Machine-learning estimates, not calculations

[ML-estimated HSE06] polar orthorhombic HfO2 (Pca21), beryllium at a hafnium site next to zirconium replacing a hafnium atom: binding energy (positive if they attract) (Fermi level at the conduction band's bottom) = -0.29 eV
[ML-estimated r2SCAN] SiC, C-site S with an adjacent C vacancy with charge 0, 3C: energy barrier for diffusion (excluding formation) = 4.22 eV
[ML-predicted r2SCAN] θ-Al2O3, Fe interstitial, q = +2: diffusion barrier = 0.57 eV